These calculated values have been blurred a little, so none is exact

Calculations on Be on Ga's site next to Mg on Ga's site in wurtzite GaN in P63mc with approximate HSE06 yield a pair binding energy (> 0 is attractive) for EF at the CBM of -0.51 eV.